Within ML-r²SCAN+rVV10, Fd-3m Si(110) covered by I4/mcm CuAl$_2$(101), lattice match 3 is found to have a potential step due to the interface dipole of -0.3 eV. R-3c InF$_3$(0001) covered by R-3m Ca$_2$PI(0001) was studied in ML-r²SCAN+rVV10, where its potential step due to the interface dipole equals -0.9 eV. F-43m AlP(110) covered by R-3m KSmS$_2$(0001) was studied in ML-r²SCAN+rVV10, where its potential step due to the interface dipole equals -2.0 eV. Within ML-r²SCAN+rVV10, P4/nmm BiOI(001) covered by I4/mmm K$_2$HgO$_2$(001) is found to have a potential step due to the interface dipole of -1.2 eV. Within ML-r²SCAN+rVV10, C2/m BaBiO$_3$(10-1) covered by P4/nmm ThOTe(001) is found to have a potential step due to the interface dipole of 0.6 eV. Within ML-r²SCAN+rVV10, Fm-3m KF(100) on F-43m NbFeSb(110), fit 2 is found to have a potential step due to the interface dipole of -2.9 eV. P6$_3$/mmc SrAgP(0001) covered by Fd-3m MgAl$_2$O$_4$(110), lattice match 3 was studied in ML-r²SCAN+rVV10, where its potential step due to the interface dipole equals 0.7 eV. R-3m CaCN$_2$(11-20) covered by I4/mmm MoSi$_2$(001), lattice match 2 was studied in ML-r²SCAN+rVV10, where its potential step due to the interface dipole equals 2.2 eV. P6$_3$mc GaN(11-20) covered by F-43m AlSb(110) was studied in ML-r²SCAN+rVV10, where its potential step due to the interface dipole equals 0.1 eV. Within ML-r²SCAN+rVV10, R-3 ZnGeO$_3$(0001) covered by Pm-3n V$_3$Si(111) is found to have a potential step due to the interface dipole of 0.3 eV. Within ML-r²SCAN+rVV10, R-3m Al$_4$C$_3$(0001) covered by Fm-3m K$_2$Te(110) is found to have a potential step due to the interface dipole of -0.8 eV. I41/amd LuVO4(100) on P-3m1 CaMg2Sb2(0001) was studied in ML-r²SCAN+rVV10, where its potential step due to the interface dipole equals 0.6 eV. Im-3 IrP$_3$(100) covered by F-43m VFeSb(110) was studied in ML-r²SCAN+rVV10, where its potential step due to the interface dipole equals -1.1 eV. Within ML-r²SCAN+rVV10, I4/mmm SrO$_2$(001) covered by R-3m Sr$_2$NI(0001) is found to have a potential step due to the interface dipole of 0.0 eV. Within ML-r²SCAN+rVV10, P6$_3$mc ZnO(10-10) covered by Cmcm CaAg(111), lattice match 4 is found to have a potential step due to the interface dipole of -1.3 eV. Cmce Ba$_2$PdF$_6$(100) covered by Pnma Ca$_2$Ge(001) was studied in ML-r²SCAN+rVV10, where its potential step due to the interface dipole equals -1.6 eV. I4$_1$/a SrWO$_4$(001) covered by Fm-3m Cu(111) was studied in ML-r²SCAN+rVV10, where its potential step due to the interface dipole equals 1.1 eV. Within ML-r²SCAN+rVV10, P63mc CdBr2(0001) [4H polytype] on Fm-3m CrN(100) is found to have a potential step due to the interface dipole of -0.1 eV. Fd-3m LuIr2(111) on C2/c Ba2CdO3(001) was studied in ML-r²SCAN+rVV10, where its potential step due to the interface dipole equals 2.1 eV. I4/mcm Mo5Si3(110) on C2/m Ga2O3(100) was studied in ML-r²SCAN+rVV10, where its potential step due to the interface dipole equals 0.4 eV. P4$_2$/nmc HfO$_2$(100) covered by Fd-3m LaRh$_2$(111), lattice match 4 was studied in ML-r²SCAN+rVV10, where its potential step due to the interface dipole equals -0.1 eV. Within ML-r²SCAN+rVV10, Ibam V6Si5(010) on Fm-3m CeO2(110) is found to have a potential step due to the interface dipole of 1.1 eV. P4/nmm ThOSe(001) covered by Fd-3m Si(110) was studied in ML-r²SCAN+rVV10, where its potential step due to the interface dipole equals 0.1 eV. Fm-3m Au(100) on C2/m As2Te3(201) was studied in ML-r²SCAN+rVV10, where its potential step due to the interface dipole equals 0.6 eV. I-42m Cu$_2$ZnSiTe$_4$(001) covered by Fm-3m Ac(100) was studied in ML-r²SCAN+rVV10, where its potential step due to the interface dipole equals -1.8 eV. Fd-3m YRh2(110) on R-3m GeSb2Te4(0001) was studied in ML-r²SCAN+rVV10, where its potential step due to the interface dipole equals -0.4 eV. Within ML-r²SCAN+rVV10, C2/m SrBi$_2$O$_4$(100) covered by Fm-3m RbCl(100) is found to have a potential step due to the interface dipole of -0.2 eV. Fm-3m CaF$_2$(110) covered by Fm-3m CaF$_2$(110), lattice match 4 was studied in ML-r²SCAN+rVV10, where its potential step due to the interface dipole equals 0.1 eV. Fm-3m SrCl$_2$(111) covered by Pm-3m SrTiO$_3$(100) was studied in ML-r²SCAN+rVV10, where its potential step due to the interface dipole equals -0.5 eV. P6$_3$/mmc WSe$_2$(0001) covered by Pm-3m ScPd$_3$(100) was studied in ML-r²SCAN+rVV10, where its potential step due to the interface dipole equals 0.3 eV. P3$_1$21 Te(10-10) covered by Fm-3m CeO$_2$(111) was studied in ML-r²SCAN+rVV10, where its potential step due to the interface dipole equals 0.0 eV. Within ML-r²SCAN+rVV10, I-42d SiO$_2$(110) covered by Pnma PdSi(011) is found to have a potential step due to the interface dipole of -2.4 eV.